Calculated results with some random noise added

α-Al2O3, nearest-neighbor pair of Mg replacing an Al atom and substitutional Mg on the Al sublattice by approximate HSE06 → binding energy (attraction positive) for Mg_Al(0) + Mg_Al(0) → Mg_Al–Mg_Al(0) 0.39 eV
monoclinic HfO2, Lu replacing a Hf atom next to an extra, interstitial Cu atom by approximate HSE06 → binding energy (positive if they attract) (between neutral defects) 5.05 eV
silicon, complex of gold in place of one silicon atom and a sodium atom at an interstitial site by approximate HSE06 → Fermi-level-dependent binding energy at the valence band's top 0.29 eV
2H-AlN, Zr_Al substitutional defect and Hf at a site normally held by Al on neighbouring sites by approximate HSE06 → reaction energy gain for Hf_Al(0) + Zr_Al(0) → Hf_Al–Zr_Al(0) 1.46 eV
beta-Si3N4, Al on Si's site next to O on N's site by approximate HSE06 (remark: the host may rearrange around Al_Si–O_N(-2); the host may rearrange around O_N(-3); some electrons of O_N(-3) may be the host's own) → Fermi-level-dependent binding energy at the conduction band's bottom -1.74 eV
HfZrO4 [Pc], N on the O site paired with Si substituting for Hf, an ordered alloy by approximate HSE06 → stabilization energy of the pair in N_O(+3) + Si_Hf(0) → N_O–Si_Hf(+3) 1.79 eV
α-quartz SiO2 [P3221], C_O-Ge_Si pair by approximate HSE06 (remark: C_O–Ge_Si can rearrange into a lower defect) → energy gain upon C_O(-2) + Ge_Si(0) → C_O–Ge_Si(-2) 1.18 eV
baddeleyite (ZrO2), one Mg atom in place of a host Zr atom paired with substitutional La on the Zr site at nearest-neighbour distance by approximate HSE06 (remark: the host may rearrange around La_Zr–Mg_Zr(0)) → binding energy (positive if they attract) (between neutral defects) 0.71 eV
4H-SiC, nearest-neighbour configuration of the P-on-Si substitution and the Mg_Si substitutional defect by approximate HSE06 → binding energy (positive if they attract) (Mg_Si(-2) + P_Si(+1) → Mg_Si–P_Si(-1)) 1.15 eV
hafnon (HfSiO4), substitutional nitrogen on the oxygen sublattice next to a vacancy on the oxygen site by approximate HSE06 (remark: the host may rearrange around N_O–v_O(+7); N_O–v_O(+7) may not be converged; N_O(+5) may not be converged; the host may rearrange around N_O(+5)) → pair binding energy for a Fermi level at the valence band's top -2.17 eV
wurtzite ZnO [P63mc], Cu at a Zn site paired with a N_O substitution by approximate HSE06 (remark: the host may rearrange around N_O(+3)) → reaction energy gain for Cu_Zn(0) + N_O(+3) → Cu_Zn–N_O(+3) 0.73 eV
ZB GaAs, In on Ga's site next to a vacancy of Ga by approximate HSE06 (remark: In_Ga–v_Ga can rearrange into a lower defect; v_Ga can rearrange into a lower defect) → pair binding energy for a Fermi level at the conduction band's bottom 0.22 eV
wurtzite GaN, Cd occupying one Ga site in the first coordination shell of O at a site normally held by N by approximate HSE06 → charge-neutral pair binding energy 3.92 eV
zinc-blende GaP, N_P-V_Ga complex by approximate HSE06 (remark: N_P–v_Ga can rearrange into a lower defect; v_Ga can rearrange into a lower defect) → complex binding energy with E_F at mid-gap 0.43 eV
β-Ga2O3 [C2/m], silicon atom occupying a gallium site paired with a tin atom occupying a gallium site by approximate HSE06 → binding energy of the complex formed via Si_Ga(+1) + Sn_Ga(+1) → Si_Ga–Sn_Ga(+2) 0.16 eV